Estimates for ideal, clean interfaces

When Ti$_3$InN(110) deposited on PdCoO$_2$(0001) is calculated with surrogate r²SCAN+rVV10, the separation work is 5.64 J/m2.
When Ni$_3$Si(111) deposited on MgB$_2$(10$\bar{1}$1) is calculated with surrogate r²SCAN+rVV10, the separation work is 3.61 J/m2.